These calculated values have been blurred a little, so none is exact.

At the approximate r²SCAN (VASP, relaxed) level, the electron SBH shift for an amorphous Ni0.50Si0.50 contact on Si (sample 3) with P at void site 2 of the film, next to 1 Ni and 6 Si atoms is -0.2 eV.
The value we adopt for the approximate HSE06 + spin-orbit coupling electron SBH shift of the Ga-doped a-Ti0.33Si0.67/Si contact (sample 1, dopant on Si site 4 in plane 4, with 4 Si neighbors) is about 0.81 eV.
The entry for P for Si in the film (site 19, with 7 Ti, 1 Ge and 1 Si as neighbours) at a contact of amorphous Ti0.50(Si,Ge)0.50 on Si0.5Ge0.5, wide sample 3 records the approximate HSE06 + spin-orbit coupling electron SBH shift as 0.06 eV.
When In for Ge in plane 3 (site 3, with 2 Ge and 2 Si as neighbours) at a contact of amorphous Ti0.50(Si,Ge)0.50 on Si0.5Ge0.5, sample 10 is treated with approximate HSE06 + spin-orbit coupling, the electron SBH shift is about 0.25 eV.
Approximate r²SCAN (VASP, unrelaxed, k points: 4) | a-Ti0.50Ge0.50/Ge contact sample #1 with Ge-site P in the film (site #3, neighbors 5 × Ti, 2 × Ge) | electron SBH shift | about 0.0 eV
